# Values estimated by a neural network for known or invented materials (not simulated directly)

formula; symmetry; theory; in-plane (ab) electron effective mass [m_0]
Nd₃NiAlS₇ (neodymium nickel aluminum sulfide); P6₃; ML-r²SCAN; 9.4
SmScAg₂Te₂O₂; P6₃/mmc; ML-r2SCAN+rVV10; 1.25
FrAg₂At₃; I4/mmm; ML-r2SCAN+rVV10; 0.195
LiCoSe2; R3m; ML-r²SCAN; 0.50
RbGdMo₂O₈ (rubidium gadolinium bis(molybdate)); P3̄m1; ML-r²SCAN; 1.04
RbMo(SO4)2; P63/mmc; ML-r2SCAN+U; 5.1
Ca2S(SH)2; R3; ML-r2SCAN+rVV10; 0.86
CuScTi₂N₄ (copper scandium titanium nitride); P3̄m1; ML-r²SCAN; 0.66
Rb4FeV5O15Cl; P4; ML-r²SCAN; 11.8
CaMgSbF; P4/nmm; ML-r²SCAN; 0.32
NaAl(CO₃)₂; R3̄; ML-r²SCAN; 1.15
AcPO4; I41/a; ML-r²SCAN; 0.89
RbMnCrF₆ (rubidium manganese chromium fluoride); P312; ML-r2SCAN+U; 14.0
MgCdY₄S₈ (magnesium cadmium yttrium sulfide); P4̄; ML-r²SCAN; 0.60
Ba₉Ac₂Ta₈Zn₃O₃₅; P3̄m1; ML-r²SCAN; 1.03
CaPrAl₂Br₈ (calcium praseodymium aluminum bromide); R3̄; ML-r2SCAN+rVV10; 5.8